Rough figures, taken from calculations and perturbed at random

diamond cubic Si in Fd-3m, O–N defect pair (Oᵢ–N_Si) by approximate DFT-HSE06 -> binding energy (positive if they attract) (between neutral defects) 0.15 eV
wurtzite GaN, Mg–Al defect pair (Mg_Ga–Al_Ga) by approximate DFT-HSE06 -> transition level above valence band (0/-1) 0.76 eV
monoclinic HfO₂, N–Al defect pair (N_O–Al_Hf) by approximate DFT-HSE06 (remark: Al_Hf–N_O(+4) has rearranged away from the named sites) -> binding energy (positive if they attract) (Al_Hf(0) + N_O(+4) → Al_Hf–N_O(+4)) 2.98 eV
periclase (MgO), vacancy–Ga defect pair (Vac_O–Ga_Mg) by approximate DFT-HSE06 -> binding energy (positive if they attract) (between neutral defects) 0.95 eV
diamond-cubic C in Fd-3m, Fe interstitial migration, +1 charge state, unpaired electrons: 1 by approximate DFT-r2SCAN -> migration barrier (in all three dimensions) 1.14 eV
θ-Al₂O₃ in C2/m, K interstitial migration, +1 charge state by approximate DFT-r2SCAN -> migration barrier (along [0 1 0]) 0.56 eV
wurtzite AlN, Y–Ge defect pair (Y_Al–Ge_Al) by approximate DFT-HSE06 (remark: the host may rearrange around Ge_Al–Y_Al(-1)) -> transition level above valence band (+1/-1) 4.44 eV
HfZrO4 in Pc, La on Zr's site next to Sr on Hf's site, an ordered alloy by approximate DFT-HSE06 (remark: the host may rearrange around La_Zr–Sr_Hf(+1)) -> transition level above valence band (+1/0) 1.43 eV